bcc Li(110)/cubic Fe(110) interface; ML-r2SCAN+rVV10; ΔΦ (Li relative to Fe): -1.74 eV
Fm-3m Pb(111) on I41md NbP(101), fit 4; ML-r2SCAN+rVV10; ΔΦ (Pb relative to NbP): -0.85 eV
cubic NbC(100)/monoclinic Pt3Si(11-1) interface; ML-r2SCAN+rVV10; ΔΦ (NbC relative to Pt3Si): -1.73 eV
P21/m TaSe3(001) on Pm-3m TaIr3(111); ML-r2SCAN+rVV10; ΔΦ (TaSe3 relative to TaIr3): 0.10 eV
kagome CoSn(0001)/tetragonal Ta5Si3(101) interface; ML-r2SCAN+rVV10; ΔΦ (CoSn relative to Ta5Si3): 0.57 eV
orthorhombic Ir3Si4(100)/tetragonal TiAlN2(001) [rock salt (100)] interface; ML-r2SCAN+rVV10; ΔΦ (Ir3Si4 relative to TiAlN2): 2.98 eV
body-centered tetragonal In(101)/bcc V(100) interface; ML-r2SCAN+rVV10; ΔΦ (In relative to V): 0.12 eV
Im-3m Li(110) on Pm-3m CoGa(111), fit 3; ML-r2SCAN+rVV10; ΔΦ (Li relative to CoGa): -1.35 eV
tetragonal TiAl3(112)/cubic VH2(111) interface; ML-r2SCAN+rVV10; ΔΦ (TiAl3 relative to VH2): -0.29 eV
hexagonal TaS2(0001)/hexagonal WC(10-10) interface; ML-r2SCAN+rVV10; ΔΦ (TaS2 relative to WC): 0.65 eV
rhombohedral Ti8C5(01-15)/rhombohedral PdCoO2(0001) interface; ML-r2SCAN+rVV10; ΔΦ (Ti8C5 relative to PdCoO2): -0.76 eV
cubic LaRh2(100)/CsCl-type SmRh(110) interface; ML-r2SCAN+rVV10; ΔΦ (LaRh2 relative to SmRh): 0.41 eV